ML estimates for possibly hypothetical materials (not calculations)

Compound, Space group, Case, Method, Ionization potential (IP) [eV]
calcium selenide(110), Fm-3m, from the bulk band edges, ML-HSE, 5.26
K2Sb(SO4)F3, P212121, "(021) surface, from the bulk band edges", ML-r²SCAN, 6.56
Mo3(OH)I5(100), C2/c, from the bulk band edges, ML-HSE, 5.92
Hf2O3Te(111), Pcca, from the bulk band edges, ML-r²SCAN, 4.79
K2Li4ZrSn2F18(2-1-14), P-31c, from the bulk band edges, ML-HSE, 10.90
ZnB9As(01-18), R-3m, from the bulk band edges, ML-HSE, 5.49
ZnRh2O4, Fd-3m, "(331) surface, from the bulk band edges", ML-HSE, 5.86
BaCa2PtO5(001), Immm, from the bulk band edges, ML-r2SCAN+U, 2.51